Properties predicted by machine learning for real and hypothetical materials (not first-principles results).

Q: What does ML-r2SCAN meta-GGA give for TaMnSi$_2$Pt$_{10}$ (space group I4/mmm, #139)?
A: The bulk elastic modulus is 242 GPa.

Task: estimate the ML-r2SCAN+rVV10 result for ZnIn$_2$SiAs$_4$ (space group I-4, #82).
Answer: bulk elastic modulus 68 GPa

Task: estimate the ML-r2SCAN meta-GGA result for PTaH$_4$ (space group P6/mmm, #191).
Answer: bulk elastic modulus 70 GPa

Task: estimate the ML-r2SCAN meta-GGA result for Mg$_4$Al$_6$O$_{12}$S (space group R-3, #148).
Answer: bulk elastic modulus 161 GPa

Q: What does ML-r2SCAN meta-GGA give for ordered Ba$_{1.5}$Sr$_{0.5}$Y$_2$Mn$_2$O$_{11}$ (space group P-1, #2)?
A: The bulk elastic modulus is 89 GPa.

Q: What does ML-r2SCAN meta-GGA give for NbPdAu$_2$ (space group P4/mmm, #123)?
A: The bulk elastic modulus is 183 GPa.

Q: What does ML-r2SCAN meta-GGA give for Cr$_3$CoAl$_2$ (space group P4mm, #99)?
A: The bulk elastic modulus is 121 GPa.

Task: estimate the ML-r2SCAN meta-GGA result for Y3ScSn3As6 (space group Pm-3m).
Answer: bulk elastic modulus 72 GPa

Q: What does ML-r2SCAN meta-GGA give for Rh5PtAs3 (space group Imm2)?
A: The bulk elastic modulus is 207 GPa.

Task: estimate the ML-r2SCAN meta-GGA result for Sc6As2O (space group P21/c).
Answer: bulk elastic modulus 92 GPa

Task: estimate the ML-r2SCAN meta-GGA result for Zr2InGa (space group Cm).
Answer: bulk elastic modulus 106 GPa

Task: estimate the ML-r2SCAN+U+rVV10 result for elpasolite K$_2$NaCrF$_6$.
Answer: bulk elastic modulus 55 GPa

Q: What does ML-r2SCAN+rVV10 give for Na$_2$BiAsTe$_4$ (space group P2/m, #10)?
A: The bulk elastic modulus is 34.4 GPa.

Task: estimate the ML-r2SCAN meta-GGA result for Er$_7$TiIr$_{16}$Te$_{48}$ (space group Cm, #8).
Answer: bulk elastic modulus 44.2 GPa

Task: estimate the ML-r2SCAN meta-GGA result for Gd$_4$Pd$_6$O$_{19}$ (space group I23, #197).
Answer: bulk elastic modulus 141 GPa

Q: What does ML-r2SCAN meta-GGA give for Ge$_2$Ti$_3$Pt$_{23}$ (space group P2/m, #10)?
A: The bulk elastic modulus is 245 GPa.

Task: estimate the ML-r2SCAN meta-GGA result for Fe$_4$Co$_5$H$_7$Ru$_2$ (space group P-6m2, #187).
Answer: bulk elastic modulus 201 GPa

Task: estimate the ML-r2SCAN+rVV10 result for Ca$_2$CdGe$_2$O$_7$ (space group P-42$_1$m, #113).
Answer: bulk elastic modulus 85 GPa

Q: What does ML-r2SCAN meta-GGA give for ordered Si$_{0.5}$Ge$_{0.5}$B$_2$Mo$_2$ (space group R-3, #148)?
A: The bulk elastic modulus is 258 GPa.

Q: What does ML-r2SCAN meta-GGA give for TiGe$_4$O$_{10}$ (space group P-1, #2)?
A: The bulk elastic modulus is 247 GPa.

Task: estimate the ML-r2SCAN+rVV10 result for KCu$_2$Te$_3$ (space group Cmcm, #63).
Answer: bulk elastic modulus 28.5 GPa

Task: estimate the ML-r2SCAN meta-GGA result for ZrOF$_2$ (zirconium oxydifluoride) (space group Pnna, #52).
Answer: bulk elastic modulus 119 GPa

Task: estimate the ML-r2SCAN meta-GGA result for B$_2$Ti$_2$Ge$_2$N (space group I4/mmm, #139).
Answer: bulk elastic modulus 169 GPa

Q: What does ML-r2SCAN+U give for AgCoNiF$_6$ (space group P-31c, #163)?
A: The bulk elastic modulus is 64 GPa.